These notes report only estimates from a machine-learned model of what the named methods would give, not calculations or measurements. Some random noise has been added.

Method: surrogate r²SCAN; property: relaxed separation work (lower of the values for leaving the impurity on the film or on the substrate); structure: Bi(0001)/Mo-terminated MoB2(0001) with nitrogen at a dose of 1.3e15 cm^-2 between film and substrate (remark: not checked against measurements); value: 0.4 J m-2.
Note on the Ir(111)/CaWO4(001) junction incorporating 2.4 atoms/nm² of chlorine (remark: not checked against measurements): relaxed separation energy per unit area with surrogate r²SCAN is 0.3 J m-2.
The surrogate r2SCAN+rVV10 impurity-modified work of separation for the Sn(100)-on-tungsten carbide-type TaN(10-10) interface carrying chromium at a dose of 4.0e14 cm^-2 (remark: this method has passed no lab check, and failed one on pairs that react) is 1.5 J m-2.
Our surrogate r²SCAN estimate of the relaxed separation energy per unit area for the Co(0001)/PtCoO2(01-12) interface after the addition of fluorine at 0.23 monolayer coverage (remark: not checked against measurements) is 1.5 J m-2.
Here the relaxed adhesion energy (work per area to split the interface, minimized over which surface keeps the impurity) for a layer of Cd(0001) on a substrate of ZrC(001) with 8.1 atoms of phosphorus per square nanometre sandwiched between them (remark: this method has passed no lab check, and failed one on pairs that react) is given by surrogate r2SCAN+rVV10 as about 0.47 J m-2.
The surrogate r2SCAN+rVV10 prediction for the relaxed work of adhesion of In(101) on baddeleyite-type HfO2(-111) with 2/3 ML of sulfur where the two meet (remark: this method failed a lab check: a work of adhesion's change between two substrates) is 0.7 J m-2.
The table lists the surrogate r²SCAN relaxed separation work (lower of the values for leaving the impurity on the film or on the substrate) for a film of Pt(001) on C54-type TiSi2(001) with 4.3e14 oxygen atoms per square centimetre at the interface (remark: not checked against measurements) as 3.16 J m-2.
Q: What is the surrogate r2SCAN+rVV10 relaxed interfacial work of separation for VC(110) coated with Ba(110), with boron at a dose of 2.8e14 cm^-2 at the boundary (remark: this method has passed no lab check, and failed one on pairs that react)? A: 1.90 J m-2.
The surrogate r2SCAN+rVV10 data give the impurity-modified work of separation for W(110) in contact with Ta2C(01-11) across an interface containing boron at an areal density of 5.7 nm^-2 (remark: this method has passed no lab check, and failed one on pairs that react) as about 5.2 J m-2.
This section concerns Ni(111) on SnO2(100) with chlorine at a dose of 1.4e15 cm^-2 where the two meet (remark: not checked against measurements), whose relaxed separation work in surrogate r²SCAN is about 0.38 J m-2.
Within the surrogate r2SCAN+rVV10 approximation, the interfacial work of separation for the W(110)/quartz-type SiO2(0001) boundary decorated with chromium impurities at 2.4e14 cm⁻² (remark: this method failed a lab check: a work of adhesion's change between two substrates) takes the value 0.6 J m-2.
The predicted relaxed separation energy per unit area for the Be(0001)-on-MoB2(10-14) interface carrying 4.3 atoms/nm² of boron (remark: not checked against measurements), using surrogate r²SCAN, is about 2.3 J m-2.
In the case of RuAl(110) on LaAlO3(10-14) with 13.6 boron atoms per square nanometre between them (remark: not checked against measurements), the work of separation after relaxation from surrogate r²SCAN is about 2.0 J m-2.
In surrogate r2SCAN+rVV10, the interfacial work of separation (both surfaces relaxed, impurity retained by the one that binds it more strongly) associated with Cu(001) on Al-terminated V2AlC(0001) with 12.9 oxygen atoms per square nanometre between them (remark: this method has passed no lab check, and failed one on pairs that react) is 1.09 J m-2.
